Na<sub>2</sub>CdTe<sub>2</sub> (Cmc2<sub>1</sub>, No. 36) | ML-r2SCAN+rVV10 | energy of formation: -0.88 eV per atom
PrAlGa<sub>3</sub> (I4mm, No. 107) | ML-r²SCAN | energy of formation: -0.47 eV per atom